Approximate values from a learned model for possibly hypothetical materials (not calculations)

an ML model of a dielectric-dependent hybrid+SOC run on interface of KNbO3 with LaxY1−xScO3 (x = 0.5), (001) orientation, at the in-plane lattice constant of YScO3 (remark: this method failed a lab check) finished: band offset CBM(La0.5Y0.5ScO3) − CBM(KNbO3) = 3.37 eV
an ML model of a dielectric-dependent hybrid+SOC run on interface of Ba0.5Sr0.5Zr0.5Sn0.5O3 with Ba0.5Pb0.5Zr0.5Hf0.5O3, (001) orientation, at the in-plane lattice constant of Ba0.5Pb0.5Zr0.5Hf0.5O3 (remark: this method failed a lab check) finished: band offset CBM(Ba0.5Pb0.5Zr0.5Hf0.5O3) − CBM(Ba0.5Sr0.5Zr0.5Sn0.5O3) = -1.09 eV
an ML model of a dielectric-dependent hybrid+SOC run on YInO3/LaScO3 on SrHf0.5Ti0.5O3(001) (remark: this method failed a lab check) finished: band offset CBM(LaScO3) − CBM(YInO3) = 1.23 eV
an ML model of a dielectric-dependent hybrid+SOC run on interface of Sr0.5Pb0.5Zr0.5Sn0.5O3 with KTaxSb1−xO3 (x = 0.5), (001) orientation, at the in-plane lattice constant of La0.5Bi0.5ScO3 (remark: this method failed a lab check) finished: band offset CBM(KTa0.5Sb0.5O3) − CBM(Sr0.5Pb0.5Zr0.5Sn0.5O3) = -0.54 eV
an ML model of a dielectric-dependent hybrid+SOC run on interface of β-(AlxGa1−x)2O3 (x = 0.75) with β-Al1.25In0.25Ga0.5O3, (010) orientation, at the in-plane lattice constant of β-Ga2O3 (remark: this method failed a lab check) finished: band offset CBM(β-Al1.25In0.25Ga0.5O3) − CBM(β-Al1.5Ga0.5O3) = -0.72 eV
an ML model of a dielectric-dependent hybrid+SOC run on β-Ga2O3/β-AlIn0.25Ga0.75O3 on β-Al0.75Ga1.25O3(010) (remark: this method failed a lab check) finished: band offset CBM(β-AlIn0.25Ga0.75O3) − CBM(β-Ga2O3) = 0.61 eV
an ML model of a dielectric-dependent hybrid+SOC run on interface of PbTiO3 with KxNa1−xSbO3 (x = 0.5), (001) orientation, at the in-plane lattice constant of BaTiO3 (remark: this method failed a lab check) finished: band offset CBM(K0.5Na0.5SbO3) − CBM(PbTiO3) = -1.98 eV
an ML model of a dielectric-dependent hybrid+SOC run on interface of β-(AlxGa1−x)2O3 (x = 0.375) with β-(InxGa1−x)2O3 (x = 0.125), (−201) orientation, at the in-plane lattice constant of β-Al0.75In0.25GaO3 (remark: this method failed a lab check) finished: band offset CBM(β-In0.25Ga1.75O3) − CBM(β-Al0.75Ga1.25O3) = -0.60 eV